Output of a DFT surrogate for possibly hypothetical materials (not simulated directly)

We ran ML-r2SCAN+rVV10 on K2Gd9TlBr6O12 [Cmc21] and found that its incompressibility is 50 GPa.

When BaF2(111) grown on AgInO2(11-20) is calculated with ML-r2SCAN+rVV10 with HSE06 band edges, the valence band offset ΔE_v (positive if lower in the substrate) is -3.7 eV.

When I-42d AgGaS2(101) on Ia-3 Pr2O3(100) is calculated with ML-r2SCAN+rVV10 with HSE06 band edges (remark: 4f levels left out), the valence band offset ΔE_v (positive if lower in the substrate) is 1.0 eV.

We ran ML-r2SCAN on Ge8Au8C7O [P-3, No. 147] and found that its estimated energy band gap is 0.0 eV.

We ran an ML model of the study of a defect (r2SCAN+rVV10, against HSE06's band edges) on O substituting for Se in ordered CdTe0.25Se0.75 [Pmm2, No. 25] (remark: further charges may be stable) and found that its mid-gap defect formation energy in the most favourable chemical-potential limit is 0.9 eV.

We ran an ML model of the study of adsorption in HSE06 (starting from r2SCAN's structures) on a Zr12SbC6N5(12-32) slab [P-3m1, No. 164] and found that its E_ad of H using HSE06 is -0.7 eV.

We ran ML-r2SCAN on GdSi2 on AlGaN2(0001) and found that its interface energy E_int is 0.5 J/m2.

We ran ML-r2SCAN on Ta4MoS8 [P-3m1] and found that its ρ(300 K) is 99 μΩ cm.

When silicon-carbon-hydrogen glass (39 at.% Si, 40 at.% C and 21 at.% H, 2.308 g/cc) is calculated with ML-r2SCAN+rVV10 (remark: a learned potential made the glass), the ΔE_f is 0.1 eV/atom.

We ran ML-r2SCAN+rVV10 on a N12H10(110) slab [P21/c, No. 14] and found that its valence band maximum below the vacuum level is 6.3 eV.

When a Ba4AmZn4O6(010) slab [Cm, No. 8] is calculated with ML-r2SCAN, the γ_surf is 0.6 J/m2.

We ran ML-r2SCAN on Ba3PdAu [P-1, No. 2] and found that its estimated energy band gap is 0.0 eV.

We ran ML-r2SCAN+rVV10 on one lead and one germanium atom with their lattice sites swapped in PbGeTe2 [R-3m, No. 166] (charge: 0) and found that its close anti-site pair energy is 0.0 eV.

We ran ML-HSE06 with spin–orbit coupling on In0.1875Al0.25Ga0.5625As/Al0.75Ga0.25As0.375P0.625 on GaAs(001) (remark: this method failed a lab check) and found that its conduction band offset ΔE_c (positive if lower in the first layer) is -0.1 eV.

We ran ML-r2SCAN+rVV10 on Te0.76Ta0.15Se0.09 glass (remark: a learned potential made the glass) and found that its ρ is 6.0 g/cc.

We ran ML-r2SCAN+rVV10 on Na7LiZr22Te12S36 [P1] and found that its ΔH_f is -1.6 eV/atom.